Formula; Symmetry; Case; Theory; Remark; Result
a-SiO2/a-HfO2 interface with Rb–P oxide interlayer (cation ratio 75:25); -; -; ML-r²SCAN; "a learned potential made the glass; this method failed a lab check; the HfO2 is largely crystalline"; shift in threshold voltage -1.68 V
Cd2MgTe3; Cc; -; ML-G0W0 with spin-orbit coupling; -; estimated band gap 2.3 eV
a-SiO2/a-HfO2 interface with Ti–Sn oxide interlayer (cation ratio 75:25); -; -; ML-r²SCAN; "a learned potential made the glass; this method failed a lab check; the HfO2 is largely crystalline"; shift in threshold voltage -0.13 V
BeAu/AlN (0001) metal-semiconductor junction; -; -; ML-r²SCAN; -; interface energy E_int 1.2 J/m²
KAl(NH2)4; P4/n; -; ML-r2SCAN and r2SCAN+rVV10; -; optical permittivity ε_opt 2.6
Cu2LiF8; Immm; -; ML-r²SCAN; -; Drude plasma energy ħΩ_p 1.8 eV
LaMgPt2P2; P-3m1; -; ML-r²SCAN; -; Drude plasma energy ħΩ_p 4.4 eV
Sb2O5; Cc; neutral vacant oxygen site, O-rich; ML-r²SCAN; -; defect formation enthalpy ΔHf 2.2 eV